Estimates from a network trained on simulations for real and hypothetical materials (not first-principles results)

Crystal & Symmetry & Theory & Drude plasma frequency [eV] \\
\hline
Pr2Ni13As10Rh3 & P-1 & ML-r²SCAN & 2.27 \\